compound & symmetry & system & method & close anti-site pair energy [eV] \\
\hline
GaAl3P4 & No. 215 & one aluminum and one gallium atom with their lattice sites swapped, charge: 0 & ML-r²SCAN & -0.06 \\
Sc2TaNbGe2 & No. 115 & one tantalum and one niobium atom with their lattice sites swapped, charge: 0 & ML-r²SCAN & -0.05 \\
Tl2ScF6 & No. 136 & one thallium and one scandium atom with their lattice sites swapped, charge: 0 & ML-r²SCAN & 0.98 \\
ZrCr3B2 & P6/mmm & Cr and Zr on each other's sites, charge: 0 & ML-r²SCAN & 2.51 \\
Ca2SnTe4 & No. 62 & one calcium and one tin atom with their lattice sites swapped, charge: 0 & ML-r2SCAN+rVV10 & 1.90 \\
triclinic Ag2Mo2O7 & - & one silver and one molybdenum atom with their lattice sites swapped, charge: 0 & ML-r²SCAN & 3.67 \\
RuB2 & P6/mmm & Ru and B on each other's sites, charge: 0 & ML-r²SCAN & 4.11 \\
LaMnPN & No. 129 & one nitrogen and one phosphorus atom with their lattice sites swapped, charge: 0 & ML-r²SCAN & 3.39 \\
MnB4 & No. 58 & one boron and one manganese atom with their lattice sites swapped, charge: 0 & ML-r²SCAN & 5.09 \\
B3InO6 & No. 2 & one indium and one boron atom with their lattice sites swapped, charge: 0 & ML-r²SCAN & 2.94 \\
ScMnGa4 & No. 51 & one manganese and one gallium atom with their lattice sites swapped, charge: 0 & ML-r²SCAN & 0.76 \\
Be3Si & No. 86 & one silicon and one beryllium atom with their lattice sites swapped, charge: 0 & ML-r²SCAN & 1.42 \\
La3Co7Ni2 & R-3m & Co and La on each other's sites, charge: 0 & ML-r²SCAN & 2.22 \\
Sr2Pt4GaSb3 & P-4m2 & Ga and Sb on each other's sites, charge: 0 & ML-r²SCAN & 0.17 \\
AgCuGa2O4 & No. 187 & one silver and one copper atom with their lattice sites swapped, charge: 0 & ML-r²SCAN & 0.23 \\
Ba3Nd2Sb10TeO30 & Pmn21 & Ba and Te on each other's sites, charge: 0 & ML-r²SCAN & 4.87 \\
LiMnO3 & No. 167 & one lithium and one manganese atom with their lattice sites swapped, charge: 0 & ML-r2SCAN+U & 1.25 \\
Sr3WO6 & C2/m & W and Sr on each other's sites, charge: 0 & ML-r²SCAN & 4.16 \\
Ag2ZnSiS4 & Pmn21 & Ag and Si on each other's sites, charge: 0 & ML-r2SCAN+rVV10 & 2.78 \\
Mo3Pd & No. 223 & one molybdenum and one palladium atom with their lattice sites swapped, charge: 0 & ML-r²SCAN & 0.57 \\
MgNi6Al4 & No. 187 & one nickel and one magnesium atom with their lattice sites swapped, charge: 0 & ML-r²SCAN & 1.63 \\
K8SnP4 & No. 227 & one potassium and one tin atom with their lattice sites swapped, charge: 0 & ML-r2SCAN+rVV10 & 2.22 \\
Sr2InTa & No. 63 & one strontium and one indium atom with their lattice sites swapped, charge: 0 & ML-r²SCAN & 1.54 \\
Ba2RuIrO6 & No. 12 & one iridium and one ruthenium atom with their lattice sites swapped, charge: 0 & ML-r²SCAN & 0.03 \\